Values estimated by a neural network for real and hypothetical materials (not simulated directly)

[ML-r2SCAN+rVV10 shifted to the HSE06 gap] orthorhombic Ca2HgCl6 (space group Cmmm, #65): predicted onset above band gap = 0.40 eV